ML estimates for real and hypothetical materials (not calculations):

According to ML-r²SCAN+U, WNO₄ in #9 has an estimated VBM–CBM gap of 1.20 eV. According to ML-r²SCANh, Ba2CrNbO6 in Fm-3m has an ε_inf of 5.01.